Output of a DFT surrogate for materials that may not exist.

[ML-r2SCAN with hybrid band edges] interface between a-P₂O₅ and InP (remark: a learned potential made the glass; this method failed a lab check): conduction band offset (CBO, barrier for electrons) = 4.77 eV
[ML-r2SCAN with hybrid band edges] interface between a-Si₀.₈Y₀.₂O₁.₃₈N₀.₃₅ and single-layer WSe₂ (remark: a learned potential made the glass; this method failed a lab check): conduction band offset (CBO, barrier for electrons) = 1.88 eV
[ML-r2SCAN with hybrid band edges] interface between a-Ge₀.₉Zn₀.₁O₁.₉ and Si (remark: a learned potential made the glass; this method failed a lab check): conduction band offset (CBO, barrier for electrons) = 0.44 eV
[ML-r2SCAN with hybrid band edges] interface between a-Al₀.₉Y₀.₁O₀.₉₁N₀.₃₉ and GaN (remark: a learned potential made the glass; this method failed a lab check): conduction band offset (CBO, barrier for electrons) = 1.84 eV
[ML-r2SCAN with hybrid band edges] interface between a-TiO₁.₂₂N₀.₅₂ and GaSb (remark: a learned potential made the glass; this method failed a lab check): conduction band offset (CBO, barrier for electrons) = 0.47 eV
[ML-r2SCAN with hybrid band edges] interface between a-TbO₁.₂₉N₀.₁₄ and 4H-SiC (remark: a learned potential made the glass; this method failed a lab check; 4f levels left out): conduction band offset (CBO, barrier for electrons) = -0.19 eV
[ML-r2SCAN with hybrid band edges] interface between a-CaO and 4H-SiC (remark: a learned potential made the glass; this method failed a lab check): conduction band offset (CBO, barrier for electrons) = -0.60 eV
[ML-r2SCAN with hybrid band edges] amorphous YN on GaN (remark: a learned potential made the glass; this method failed a lab check): conduction band offset (CBO, barrier for electrons) = 0.11 eV
[ML-r2SCAN with hybrid band edges] interface between a-Zr₀.₆Sn₀.₄O₂ and GaAs (remark: a learned potential made the glass; this method failed a lab check): conduction band offset (CBO, barrier for electrons) = 0.46 eV
[ML-r2SCAN with hybrid band edges] interface between a-Nb₀.₇Mg₀.₃O₂.₀₅ and Si (remark: a learned potential made the glass; this method failed a lab check): conduction band offset (CBO, barrier for electrons) = 0.43 eV
[ML-r2SCAN with hybrid band edges] interface between a-In₀.₆Si₀.₄O₁.₂₄N₀.₃₁ and 4H-SiC (remark: a learned potential made the glass; this method failed a lab check): conduction band offset (CBO, barrier for electrons) = -1.30 eV
[ML-r2SCAN with hybrid band edges] interface between a-Sr₀.₇Y₀.₃O and GaN (remark: a learned potential made the glass; this method failed a lab check): conduction band offset (CBO, barrier for electrons) = 1.11 eV
[ML-r2SCAN with hybrid band edges] amorphous B0.6Hf0.4O1.46N0.16 on GaN (remark: a learned potential made the glass; this method failed a lab check): conduction band offset (CBO, barrier for electrons) = 2.86 eV
[ML-r2SCAN with hybrid band edges] interface between a-Al₀.₅Zr₀.₅O₀.₃₉N₀.₉₁ and 4H-SiC (remark: a learned potential made the glass; this method failed a lab check): conduction band offset (CBO, barrier for electrons) = -0.22 eV
[ML-r2SCAN with hybrid band edges] interface between a-La₀.₈Lu₀.₂O₁.₅ and GaN (remark: a learned potential made the glass; this method failed a lab check): conduction band offset (CBO, barrier for electrons) = 1.64 eV
[ML-r2SCAN with hybrid band edges] interface between a-Si₀.₇Nd₀.₃O₁.₈₅ and GaSb (remark: a learned potential made the glass; this method failed a lab check; 4f levels left out): conduction band offset (CBO, barrier for electrons) = 3.19 eV
[ML-r2SCAN with hybrid band edges] interface between a-Er₀.₇La₀.₃O₁.₂₉N₀.₁₄ and SiGe (remark: a learned potential made the glass; this method failed a lab check; 4f levels left out): conduction band offset (CBO, barrier for electrons) = 1.83 eV
[ML-r2SCAN with hybrid band edges] amorphous MgSiO3 on InGaP2 (remark: a learned potential made the glass; this method failed a lab check): conduction band offset (CBO, barrier for electrons) = 2.81 eV
[ML-r2SCAN with hybrid band edges] amorphous Al0.9Er0.1O1.5 on GaN (remark: a learned potential made the glass; this method failed a lab check; 4f levels left out): conduction band offset (CBO, barrier for electrons) = 2.46 eV
[ML-r2SCAN with hybrid band edges] interface between a-N₂Zr₂O₉ and 4H-SiC (remark: a learned potential made the glass; this method failed a lab check): conduction band offset (CBO, barrier for electrons) = 0.64 eV
[ML-r2SCAN with hybrid band edges] amorphous Dy0.8Al0.2O1.5 on 4H-SiC (remark: a learned potential made the glass; this method failed a lab check; 4f levels left out): conduction band offset (CBO, barrier for electrons) = 0.20 eV
[ML-r2SCAN with hybrid band edges] interface between a-Lu₀.₆Ca₀.₄O₁.₅₄N₀.₁₇ and SiGe (remark: a learned potential made the glass; this method failed a lab check): conduction band offset (CBO, barrier for electrons) = 1.89 eV
[ML-r2SCAN with hybrid band edges] interface between a-Be₀.₆Nb₀.₄O₁.₆ and 4H-SiC (remark: a learned potential made the glass; this method failed a lab check): conduction band offset (CBO, barrier for electrons) = 0.05 eV
[ML-r2SCAN with hybrid band edges] interface between a-Ga₂Zr₂O₇ and single-layer WSe₂ (remark: a learned potential made the glass; this method failed a lab check): conduction band offset (CBO, barrier for electrons) = 0.72 eV